Estimates, from a fitted model

# ML-estimated enthalpy of formation from the elements [eV atom⁻¹]; ML-estimated volume per atom [Å^3]
Ac2S3 is -2.52 27.3
ZrRb6Pa2F20 is -3.69 16.59
Ho2PaI6Cl5 is -1.79 36.7
FeU0.95V0.05O4 is -2.73 12.46
Rb2U7 is 0.17 33.2
Y2.9Th0.1Fe5O12 is -2.60 11.90
Li2ThCr2B12 is -0.45 9.24
Np2S5 is -1.55 20.9
Fm-3m PoS2 is -0.05 25.4
UZr2Te6 is -0.98 30.0
Pa3O7 is -3.97 13.62
PuO is -3.01 15.12
U2Ni is -0.13 18.31